ML estimates for real and hypothetical materials.

With ML-r2SCAN, we obtain for Y2Pd2Sn3 (Cmcm) a ħω_p of 2.7 eV.

Calculations on K3RbMg3MnBr12 (P-1) with ML-HSE06 yield a predicted bandgap of 4.8 eV.

Calculations on Rb2CuBr3 (Pnma) with ML-r2SCAN+rVV10 yield a hole mass of 9 m₀.

Calculations on I4/mmm Ba3In2O6(001) on Pnnm FeAs2(101) with ML-r2SCAN+rVV10 with HSE06 band edges yield a VBO (Ba₃In₂O₆ relative to FeAs₂) of -1.7 eV.

Calculations on melt-quenched amorphous TiGeTeSe (atomic ratio Ti:Ge:Te:Se = 19:11:51:19) with ML-r2SCAN with HSE06's shift (remark: a learned potential made the glass; this method failed a lab check) yield a predicted optical band gap E_g from the Tauc plot of 0.9 eV.

With ML-r2SCAN+rVV10, we obtain for the B-terminated W₂B (001)–Ag (111) interface (remark: this method failed a lab check) an ideal work of separation (W_sep) of 2.4 J m⁻².

With ML-r2SCAN, we obtain for Cs₈Ag₈Bi₇RhCl₄₀ (001) (P1̄, #2) an IP of 6.0 eV.

With an ML model of a dielectric-dependent hybrid + spin-orbit coupling, we obtain for β-Al1.25In0.25Ga0.5O3/β-Al1.5Ga0.5O3 on β-Ga2O3(001) (remark: this method failed a lab check) a VBO (β-Al₁.₂₅In₀.₂₅Ga₀.₅O₃ relative to β-Al₁.₅Ga₀.₅O₃) of 0.1 eV.

With ML-r2SCAN, we obtain for a-BaNiTi (atomic ratio Ba:Ni:Ti = 80:11:9) (remark: a learned potential made the glass) a mass per unit volume of 4.5 g/cm3.

With ML-r2SCAN, we obtain for a V/GaSb (001) Schottky junction an interface energy of 0.7 J m⁻².

With ML-r2SCAN, we obtain for TiMnP (Pnma, #62) an α_V/3 at room temperature of 10 10⁻⁶/K.

With ML-r2SCAN+rVV10, we obtain for melt-quenched amorphous Si₂₀.₁P₁₀.₂Al₁.₆O₆₈.₁ (remark: a learned potential made the glass) a mass per unit volume of 2.3 g/cm3.

With ML-r2SCAN, we obtain for NaLiTa₂O₄ (P3̄m1, #164) (temperature: 300) an isotopically pure average lattice thermal conductivity at room temperature (r2SCAN, BTE) of 26 W/(m·K).

Calculations on bilayer InTe with ML-r2SCAN+rVV10 (remark: this method failed a lab check) yield an interfacial work of separation of 0.23 J m⁻².

With ML-r2SCAN, we obtain for GdSi2 on Ge(001) an interface energy of -0.2 J m⁻².

With ML-r2SCAN with HSE06 band edges, we obtain for an interstitial Pd atom in Cs₃KRb₄F₈ (Pna2₁, #33) (in the growth that favours it most) (remark: further charges may be stable) an energy of defect formation with the Fermi level at the gap centre of 2.7 eV.